Compound  Symmetry  System  Method  Remark  Result
Mg3BN3  P4/mmm  Mg vacancy  ML-HSE06 hybrid DFT  further charges may be stable  acceptor ionization energy (0/-) 0.22 eV
a-ZrO2–GeO2–TeO2 (87 mol% ZrO2, 8 mol% GeO2, 5 mol% TeO2)  -  -  ML-r2SCAN with HSE06's shift  a learned potential made the glass; this method failed a lab check  estimated optical gap E_opt from Tauc extrapolation 4.78 eV
ZrOS  P213  Cl on O's site  ML-r2SCAN with HSE06 band edges  further charges may be stable  trap level Et − Ev (+/0) 3.40 eV
cubic IrSbSe  P2_13, No. 198  nitrogen dopant on a selenium site  ML-r2SCAN with HSE06 band edges  further charges may be stable  trap level Et − Ev (+/0) 0.36 eV
Ni3CoTe8  R-3  neutral Te vacancy, Te-rich  ML-r2SCAN meta-GGA  -  formation energy E_f 1.40 eV
tetragonal Ba2GeSb4Se10  P4_2/mbc, No. 135  tin dopant on an antimony site, at the allowed chemical potentials that minimize its formation energy  ML-r2SCAN+rVV10 with HSE06 band edges  further charges may be stable  energy of defect formation with the Fermi level at the gap centre 0.20 eV
K2PdCl4(201)/La2SiO5(10-1) junction  -  -  ML-r2SCAN+rVV10  this method failed a lab check  work of separation 0.47 J/m²
amorphous Co91Y5P4  -  -  ML-r2SCAN meta-GGA  a learned potential made the glass  mass density (ρ) 8.33 g/cm³
orthorhombic La7Ga3  Immm, No. 71  -  ML-r2SCAN meta-GGA  -  shear modulus G 17.0 GPa
a-(SiO2)0.564(ZrO2)0.331(P2O5)0.105  -  -  ML-r2SCAN with HSE06's shift  a learned potential made the glass; this method failed a lab check  estimated optical gap E_opt from Tauc extrapolation 5.90 eV
orthorhombic tantalum(V) nitride (Ta3N5)  Cmcm, No. 63  (100) surface plane, from the bulk band edges  ML-HSE06 hybrid DFT  -  E_vac − E_VBM 6.03 eV
orthorhombic Ba2AgZn  Amm2, No. 38  (001) surface plane  an ML model of the study of adsorption in HSE06+D4 (starting from r2SCAN's structures)  -  H adsorption energy (HSE06+D4) -0.54 eV
SrSe(100)/Ta5Ge3(101) junction  -  -  ML-r2SCAN+rVV10  this method failed a lab check  work of separation 1.21 J/m²
Fe85Nb4B11 amorphous alloy (at.%)  -  -  ML-r2SCAN meta-GGA  a learned potential made the glass  mass density (ρ) 7.57 g/cm³
Te(10-10) on top of LaOF(001)  -  -  ML-r2SCAN+rVV10 with HSE06 band edges  -  valence band offset (Te relative to LaOF) 2.18 eV
tetragonal Y4PdCu3  P4/mmm, No. 123  Pd–Cu exchange defect, charge: 0  ML-r2SCAN meta-GGA  -  close anti-site pair energy 0.13 eV